Surrogate-model predictions for known or invented materials (not first-principles results).

cubic cadmium sulfide (space group F-43m, #216), point defect H_i
functional: an ML model of the study of a defect (r2SCAN, against HSE06's band edges)
remark: further charges may be stable
defect formation energy for a midgap Fermi level, minimized over the allowed atomic chemical potentials: 1.17 eV

trigonal ScPaMoO6(10-10) surface (space group P-31c, #163)
functional: ML-r2SCAN
surface formation energy: 1.25 J m-2

orthorhombic CaNd2Ga2O7(010) surface (space group Cmc2_1, #36), from the bulk band edges
functional: ML-r2SCAN
remark: 4f levels left out
ionization potential: 6.43 eV

a-Zr75Ti25
functional: ML-r2SCAN
remark: a learned potential made the glass; the modulus is about 15% above a fully relaxed glass's
elastic modulus: 66 GPa

Li6CaTl6PbCl16 (space group R-3)
functional: ML-r2SCAN+rVV10
mh*: 2.20 m_0

fcc Al(100) contact to cubic RbHgF3(100)
functional: ML-r2SCAN+rVV10 with HSE06 band edges
remark: this method failed a lab check
n-type barrier height: -0.29 eV

cubic Li6O2Te(210) surface (space group Fd-3m, #227), from the bulk band edges
functional: ML-HSE06
ionization potential: 4.73 eV

tetragonal Hf3Ge(100) contact to hexagonal AlN(10-10)
functional: ML-r2SCAN+rVV10 with HSE06 band edges
remark: this method failed a lab check
n-type barrier height: 2.29 eV

orthorhombic KNi2AsO4 (space group Cmc2_1, #36), point defect V_O, in the growth that favours it most
functional: ML-r2SCAN with HSE06 band edges
remark: further charges may be stable
defect formation enthalpy with the Fermi energy at midgap: 1.32 eV

amorphous Si68Al25P7 oxide
functional: ML-r2SCAN+rVV10
remark: a learned potential made the glass
E_form: -2.95 eV per atom

hexagonal Ca2NiO4 (space group P-6m2, #187)
functional: ML-r2SCAN+U
mh*: 2.32 m_0

largely disordered MgV gate on amorphous ZrO2
functional: ML-r2SCAN
remark: a learned potential made the glass; this method failed a lab check
effective work function (EWF): 3.52 eV